Estimated by a model fitted to DFT

compound & space group & system & method & remark & result \\
\hline
Si2N2O & Cmc21 & complex of magnesium at a silicon site and a V_O vacancy & ML-estimated HSE06 & - & binding energy (attraction positive) for Mg_Si(-1) + v_O(0) → Mg_Si–v_O(-1) 2.32 eV \\
HfO2 & Pca21 & As on Hf's site next to F on O's site & ML-HSE06 & shallow levels aren't counted & -5/-6 thermodynamic level below the CBM 0.16 eV \\
silicon & - & O at a site normally held by Si as a nearest neighbour of B occupying one Si site & ML-estimated HSE06 & - & binding energy (positive if they attract) (B_Si(-1) + O_Si(0) → B_Si–O_Si(-1)) 0.37 eV \\
zinc-blende CdTe & F-43m & substitutional selenium on the tellurium sublattice paired with a nitrogen atom at an interstitial site & ML-predicted HSE06 & - & binding energy with pair and constituents neutral 0.27 eV \\
bixbyite In2O3 & - & Si occupying one O site and substitutional S on the O site side by side & estimated HSE06 & shallow levels aren't counted & ε(+6/+4) referenced to the valence band edge 1.05 eV \\
cuprite Cu2O & - & one Al atom in place of a host Cu atom directly beside Al at a site normally held by Cu & estimated HSE06 & - & binding energy (positive if they attract) (between neutral defects) 0.02 eV \\
SiGe, ordered as zinc blende (the real alloy is random) & - & substitutional Al on the Si sublattice paired with substitutional Ta on the Si sublattice & ML-predicted HSE06 & shallow levels aren't counted & 0/-1 ionization level above the VBM 0.98 eV \\
wurtzite AlN & P63mc & Re on Al's site next to S on N's site & ML-estimated HSE06 & shallow levels aren't counted & +4/+3 thermodynamic level (from VBM) 0.1 eV \\
hexagonal La2O3 & P-3m1 & vacancy left by a missing O atom in the first coordination shell of the Ti-on-La substitution & surrogate HSE06 & - & binding energy (positive if they attract) (Ti_La(-1) + v_O(-2) → Ti_La–v_O(-3)) 0.48 eV \\
TiO2 & I41/amd & P_int with charge +3, anatase & ML-estimated HSE06 & - & kinetic barrier to long-range diffusion 1.73 eV \\
hafnon, HfSiO4 & - & first-neighbour pair formed by an interstitial K atom and Al substituting for Hf & ML-predicted HSE06 & - & neutral binding energy 7.16 eV \\
ZnO & - & Sn_i^0, wurtzite & ML-predicted r2SCAN & - & rate-limiting migration barrier 0.9 eV \\